# Neural-network predictions for possibly hypothetical materials

Task: estimate the ML-r2SCAN result for the crystalline NbTc–amorphous ZrO₂ interface (remark: a learned potential made the glass).
Answer: W_sep (unrelaxed) 3.09 J/m2